Machine-learned estimates follow: all values approximate what the named method would give, and none is a calculation or measurement. Some random noise has been added.

Next is substitutional N on the Si site placed at the BaGe6-on-Si(110) interface (remark: an idealized interface), where ML-predicted r2SCAN puts the dopant segregation energy (best interface site relative to the semiconductor interior, negative if the interface is preferred) at -2.03 eV.
For Bi on a host lattice site at the interface that Ge(001) forms with Sc (remark: an idealized interface), the interfacial segregation energy (energy at the preferred interface site, taking the semiconductor interior as zero) expected from ML-predicted r2SCAN is -0.78 eV.
We report the ML-predicted r2SCAN segregation energy (energy change on moving the dopant from inside the semiconductor to its most stable interface site) for substitutional Se on the Si site placed at the Er5Si3-on-Si(111) interface (remark: an idealized interface) as about -4.27 eV.
The ML-predicted HSE06 number for the interstitial binding energy (relative to the existing neutral cluster and a distant neutral interstitial, positive if bound) of Ru at an interstitial site held at a complex of one vacancy and four B on adjoining lattice sites in germanium is 3.89 eV.
Based on ML-predicted HSE06, the pair binding energy for Te on the O sublattice next to the Bi-on-O substitution in MgO (Fm-3m) (remark: all defects neutral) is estimated at about 0.9 eV.
